ScIn3 on Si(111) was studied in ML-r2SCAN with HSE06 band edges (remark: this method failed a lab check), where its Schottky barrier height for electrons equals 0.27 eV.

the Ba-Ni-In compound Ba3NiIn2 in #15 was studied in ML-r2SCAN, where its intraband plasma frequency equals 1.82 eV.

the Nb-Fe-Rh compound NbFe6Rh5 in #71 was studied in ML-r2SCAN, where its intraband plasma frequency equals 3.80 eV.

francium sodium indium fluoride (Fr2NaIn3F12) in #166 was studied in ML-HSE06, where its predicted Eg equals 6.47 eV.